Values estimated by a neural network for real and hypothetical materials (not first-principles results):

## Sr2MgSnS4 [Pmn21]
ML-r2SCAN results
hole effective mass m_h*: 0.61 mₑ

## C13H18ClNO2S [P-1]
ML-r2SCAN+rVV10 results
hole effective mass m_h*: 12.7 mₑ

## LaGd3YFe5WO18 [Pm]
ML-r2SCAN results
remark: without LO-TO splitting
maximum zone-center phonon frequency (no LO-TO splitting): 759 cm-1

## K3NaU3S8 [R-3m], C on S's site, in the growth that favours it most
ML-r2SCAN+rVV10 with HSE06 band edges results
remark: further charges may be stable
defect formation enthalpy with the Fermi energy at midgap: 3.75 eV

## a-Pb30Sb33Te37 (at.%)
ML-r2SCAN+rVV10 results
remark: a learned potential made the glass
ΔE_f: -0.10 eV per atom

## Sr3Ti2O7(001)/MoSe2(0001) interface
ML-r2SCAN+rVV10 with HSE06 band edges results
valence band offset E_v(Sr3Ti2O7) − E_v(MoSe2): 0.03 eV

## a-Si18Sb12Se70 (at.%)
ML-r2SCAN results
remark: a learned potential made the glass
static dielectric constant: 9.9

## ordered YbSn0.5Ge0.5 [P21/m]
ML-r2SCAN results
modulus of rigidity (G): 35.6 GPa